# Estimates from a network trained on simulations for possibly hypothetical materials (not simulated directly)

We ran ML-HSE06 + spin-orbit coupling on the interface of MgS0.9375Te0.0625 with Zn0.625Cd0.375S on In0.4375Ga0.5625P(001) (remark: this method failed a lab check) and found that its conduction band offset ΔE_c (positive if lower in MgS0.9375Te0.0625) is -0.80 eV.
We ran ML-r2SCANh on the gallium aluminum arsenide Ga2AlAs3 [#36] and found that its static relative permittivity is 11.5.